Estimated by a model fitted to DFT

film of YIr2(110) (Fd-3m) on CaPtO3(110) (Cmcm) by ML-estimated r2SCAN+rVV10 (remark: this method failed a lab check: work of separation) -> ideal work of separation 4.61 J m⁻²
film of HfGe2(001) (Cmcm) on WO3(001) (P4/nmm) by ML-estimated r2SCAN+rVV10 (remark: this method failed a lab check: work of separation) -> ideal work of separation 0.98 J m⁻²
film of CuAl(001) (C2/m) on Pt(110) (Fm-3m) by ML-estimated r2SCAN+rVV10 -> ideal work of separation 5.16 J m⁻²
R3m BaTiO3(11-20) on Cmcm Sr3Sn2O7(100) by ML-estimated r2SCAN+rVV10 -> ideal work of separation 0.7 J m⁻²
film of ZnF2(100) (P4_2/mnm) on NaF(100) (Fm-3m) by ML-estimated r2SCAN+rVV10 -> ideal work of separation 0.57 J m⁻²
Fm-3m Ni(100) on P4/nmm CaHBr(001) by ML-estimated r2SCAN+rVV10 (remark: this method failed a lab check: work of separation) -> ideal work of separation 0.43 J m⁻²
film of Ca(111) (Fm-3m) on AlAs(110) (F-43m) by ML-estimated r2SCAN+rVV10 (remark: this method failed a lab check: work of separation) -> ideal work of separation 1.46 J m⁻²
film of Nb3Al2C(100) (P4_132) on CoSi(100) (P2_13) by ML-estimated r2SCAN+rVV10 -> ideal work of separation 3.6 J m⁻²
Fd-3m HfW2(111) on R-3c FeBO3(0001) by ML-estimated r2SCAN+rVV10 (remark: this method failed a lab check: work of separation) -> ideal work of separation 3.03 J m⁻²
film of VP(10-10) (P6_3/mmc) on PaAs2(001) (P4/nmm) by ML-estimated r2SCAN+rVV10 -> ideal work of separation 1.26 J m⁻²
F-43m BAs(110) on Fd-3m Ge(111) by ML-estimated r2SCAN+rVV10 -> ideal work of separation 1.65 J m⁻²
film of TiC(100) (Fm-3m) on Zn2SnO4(001) (Imma) [spinel (100)] by ML-estimated r2SCAN+rVV10 (remark: this method failed a lab check: work of separation) -> ideal work of separation 2.49 J m⁻²